- Na2ZrS3 (space group C2/m, No. 12): ML-DD-r2SCANH with spin-orbit coupling predicted VBM–CBM gap 3.22 eV
- Rb2Cu(CO3)2 (space group Fdd2): ML-DFT-HSE06 predicted VBM–CBM gap 3.70 eV
- TaNb2Al3O12 (space group I41/amd, No. 141): ML-DFT-HSE06 predicted VBM–CBM gap 4.22 eV
- Ag2HgGeTeSe3 (space group Cm, No. 8): ML-DFT-HSE06 predicted VBM–CBM gap 0.45 eV
- TeSiO5 (space group Cc): ML-G0W0 with spin-orbit coupling predicted VBM–CBM gap 5.19 eV
- Hg2GeO4 (space group Fddd, No. 70): ML-GW (G0W0 from r2SCAN) predicted VBM–CBM gap 2.71 eV
- Ga2Tl2O5 (space group C2/c, No. 15): ML-DFT-HSE06 predicted VBM–CBM gap 2.57 eV
- α-BaSn(PO4)2: ML-DFT-HSE06 predicted VBM–CBM gap 5.92 eV
- Ca11U3Pa2Bi4P12 (space group P4mm): ML-GW (G0W0 from HSE06) predicted VBM–CBM gap 0.43 eV
- MnSe2Br2 (space group C2/m, No. 12): ML-DFT-HSE06 predicted VBM–CBM gap 1.28 eV
- Ge2As2Se6ClF (space group P3, No. 143): ML-HSE06+D3 predicted VBM–CBM gap 2.33 eV
- ordered BeSn0.5Si0.5As2 (space group I-4, No. 82): ML-HSEsol predicted VBM–CBM gap 1.27 eV
- TiMnIrGe (space group F-43m, No. 216): ML-DFT-HSE06 predicted VBM–CBM gap 1.19 eV
- Cs5Re2Bi3O14 (space group P-1, No. 2): ML-DFT-HSE06 predicted VBM–CBM gap 3.42 eV
- MgCd2SeS2 (space group Cc): ML-DFT-HSE06 predicted VBM–CBM gap 2.59 eV
- Rb7Pd6Se12Y (space group R3m): ML-DFT-HSE06 predicted VBM–CBM gap 1.52 eV
- AgMnIrO6 (space group C2, No. 5): ML-DFT-HSE06 predicted VBM–CBM gap 0.49 eV
- AmSe2I2 (space group Pnma, No. 62): ML-DFT-HSE06 predicted VBM–CBM gap 0.72 eV
- MnIr3Se8 (space group R-3m, No. 166): ML-DFT-HSE06 predicted VBM–CBM gap 0.00 eV
- BiAlSeCl4 (space group I-4, No. 82): ML-DFT-HSE06 predicted VBM–CBM gap 3.35 eV
- Li2HgCl4 (space group P-42m, No. 111): ML-DFT-HSE06 predicted VBM–CBM gap 3.99 eV
- TaAsPb3O8 (space group C2/c): ML-DFT-HSE06 predicted VBM–CBM gap 3.86 eV
- Sb16S17 (space group P1, No. 1): ML-G0W0 with spin-orbit coupling predicted VBM–CBM gap 1.31 eV
- Y3SnTe2 (space group Immm, No. 71): ML-DFT-HSE06 predicted VBM–CBM gap 0.00 eV
- Zn2WO5 (space group C2221, No. 20): ML-G0W0 with spin-orbit coupling predicted VBM–CBM gap 4.22 eV
- Ti3Al3MoN3 (space group Pm, No. 6): ML-DFT-HSE06 predicted VBM–CBM gap 0.00 eV
- TiSn(BO3)2 (space group R-3, No. 148): ML-DFT-HSE06 predicted VBM–CBM gap 3.05 eV
- Be3Al3In2Ga3O15 (space group P-1): ML-DFT-HSE06 predicted VBM–CBM gap 5.03 eV
- Sr3Ca6La3V6S22 (space group Immm, No. 71): ML-DFT-HSE06 predicted VBM–CBM gap 0.42 eV
- Zr2FeSi6 (space group C2/m, No. 12): ML-DFT-HSE06 predicted VBM–CBM gap 0.00 eV
- BaRhNbO6 (space group P312, No. 149): ML-DFT-HSE06 predicted VBM–CBM gap 1.54 eV
- K2Mo3O10 (dipotassium trimolybdate) (space group C2/c, No. 15): ML-DFT-HSE06 predicted VBM–CBM gap 4.82 eV